Properties predicted by machine learning for real and hypothetical materials.

## Rb2BiScTe4 (No. 10)
ML-HSE06 results
predicted band gap with spin-orbit coupling: 1.30 eV

## SrPdAs2 (No. 63)
ML-r2SCAN results
formation energy with spin-orbit coupling: -0.87 eV/atom

## Dy4Mo2C3Ge3 (C2/c)
ML-r2SCAN results
resistivity times mean free path: 49.2 ×10⁻¹⁶ Ω m²

## YNbMoO6 (No. 102)
ML-r2SCAN+U results
distance to the next valence band of its spin: 0.002 eV

## Y3TaN (Pm-3m)
ML-r2SCAN results
reflectance (633 nm): 49.5 %

## C10H10Br2N2O2 (P21)
ML-r2SCAN+rVV10 results
density: 2.05 g/cm³

## Ta2AlGa3Cu4 (No. 38)
ML-r2SCAN results
elastic constant (C66): 99.9 GPa

## amorphous Hf66La17Ta10Zr7 oxide
ML-r2SCAN+rVV10 results
remark: a learned potential made the glass
mean coordination of the cations: 6.51

## Cr5Ni3O10 (No. 8), at 300 K
ML-r2SCAN results
median lifetime (heat carriers): 23.7 ps

## La4PtP2S (No. 74)
ML-r2SCAN+rVV10 results
transverse sound speed: 2.33 km/s

## AcInSnS4 (No. 4)
ML-r2SCAN+rVV10 results
bulk over shear modulus: 1.94

## Ag2AsSbO4 (No. 121)
ML-r2SCAN+rVV10 results
elastic constant (C12): 59 GPa